ML estimates.

formula	space group	system	functional	result
CdZnSe2	I-42d	-	ML-r²SCAN+rVV10	effective mass of electrons 0.115 m₀
ScGa2	P6/mmm	neutral gallium vacancy, Ga-rich	ML-r2SCAN	formation energy E_f 1.19 eV